# Surrogate-model predictions for real and hypothetical materials (not simulated directly)

Formula & Space group & Functional & Remark & Result \\
\hline
Zr$_6$CS$_2$(131) surface & C2/m, no. 12 & ML-RPBE & - & RPBE-calculated adsorption energy E$_{ads}$ for CO -3.32 eV \\
cubic Co$_2$MnGa(110)/tetragonal ThOTe(001) & - & ML-r²SCAN+rVV10 with HSE06 band edges & this method failed a lab check & Schottky barrier height for electrons -0.22 eV \\